compound; symmetry; system; theory; remark; result
orthorhombic Y₂PO₃N (101); Pnma; from the bulk band edges; ML-r²SCAN; -; E_vac − E_VBM 4.38 eV
Sc2GeO5; P21/c; -; ML-r²SCAN; -; bulk modulus B_0 144 GPa
NaLiGaBO4; I-42d; at 300 K; ML-r²SCAN; -; lattice thermal conductivity κ_pure of isotopically pure material 9.4 W/(m K)
trigonal Ta₄CoCuNi₂BAs₂; P3m1; -; ML-r²SCAN; -; enthalpy of formation -0.46 eV per atom
amorphous Al37Si30Ni20Zr13 oxynitride with 33% N; -; -; ML-r2SCAN with HSE06's shift; "a learned potential made the glass; this method failed a lab check"; estimated Tauc band gap 3.91 eV
film of Sb (0001) [R3̄m] on Ag₂O (110) [Pn3̄m]; -; -; ML-r2SCAN+rVV10 with HSE06 band edges; this method failed a lab check; electron Schottky barrier 0.26 eV
Ca3Mg2Ta2C3O15; P-1; -; ML-r²SCAN; -; effective mass (holes) 12.0 m0
HfNi3Pd4Rh2W; P2221; -; ML-r²SCAN; -; G 89 GPa
Y2Al6Ge8P; P-3m1; Ge migration by the vacancy mechanism, path: the easiest; ML-r2SCAN on a learned potential's paths; -; E_m 0.90 eV
Sr0.5Ca0.5SnO3/NaSbO3 on SrTiO3(001); -; -; an ML model of a dielectric-dependent hybrid + SOC; this method failed a lab check; conduction band offset E_c(second layer) − E_c(first layer) -1.84 eV
monolayer PtTe2 on Ru(10-10); -; -; ML-r2SCAN+rVV10 with HSE06 band edges; this method failed a lab check; electron Schottky barrier 1.10 eV
amorphous TiO₂–SiO₂ (69 mol% TiO₂, 31 mol% SiO₂); -; -; ML-r²SCAN; a learned potential made the glass; ε_s 15.2
amorphous (MgO)₀.₆(K₂O)₀.₁₇₆(TiO₂)₀.₂₂₄; -; -; ML-r2SCAN with HSE06's shift; "a learned potential made the glass; this method failed a lab check"; estimated Tauc band gap 4.56 eV
amorphous Hf60Al40 oxynitride with 35% N; -; -; ML-r2SCAN with HSE06's shift; "a learned potential made the glass; this method failed a lab check"; estimated Tauc band gap 3.82 eV
tetragonal Ba₃Th₃Zr₅O₁₉; P422; -; ML-r²SCAN; -; low-frequency dielectric constant 34.3
tetragonal Ca₆In₃Fe₃Ni₃N₄; P4/mmm; -; ML-r²SCAN; -; G 48.8 GPa